The following values are all machine-learning estimates of the named functional's results, rather than calculations or measurements. Some random noise has been added.

If you need the total cluster binding energy for a complex of one vacancy and two N and one Al on adjoining lattice sites in diamond-cubic Ge (Fd-3m) (remark: all defects neutral), ML-predicted DFT-HSE06 gives 4.06 eV.
Based on ML-predicted DFT-HSE06, the binding energy (positive if they attract) (between neutral defects) for Pd on Ge's site next to interstitial H in diamond-cubic Ge (Fd-3m) is estimated at about 1.34 eV.
At the ML-predicted DFT-HSE06 level, the association energy (energy released on pairing) for neutral pair from neutral constituents for Co on Ge's site next to interstitial Na in zinc-blende SiGe (F-43m, an ordered alloy) is 1.5 eV.
At the ML-predicted DFT-HSE06 level, the interstitial-to-cluster binding energy for the complex formed when the Ru_i defect joins a vacant site bordered by one Sn in substitutional positions in α-Ge (remark: all defects neutral) is about 3.47 eV.
Note that the ML-predicted DFT-HSE06 binding energy (neutral pair from neutral constituents, positive = bound) for the Zr–Pt complex (Zrᵢ–Pt(Ge)) in Ge (germanium) is about 2.22 eV.
The ML-predicted DFT-HSE06 total neutral-cluster binding energy for a monovacancy with one Bi and three Be substituted in its first shell in diamond-cubic Ge (Fd-3m) is about 4.23 eV.
For the NZnV complex in diamond-cubic Ge (Fd-3m), the full dissociation energy (cost of separating the cluster into a vacancy and individual dopants, all neutral) expected from ML-predicted DFT-HSE06 is 2.68 eV.
What does ML-predicted DFT-HSE06 give for the pairing energy (neutral pair from neutral constituents, positive if bound) of Nb on Ge's site next to Sb on Si's site in zinc-blende SiGe (F-43m, an ordered alloy)? 1.3 eV.
For a Na atom occupying a Ge lattice site next to a Se atom occupying a Si lattice site in zinc-blende Si0.5Ge0.5 (an ordered alloy), we find the ML-predicted DFT-HSE06 complex binding energy (neutral defects, isolated defects minus complex) to be about 2.56 eV.
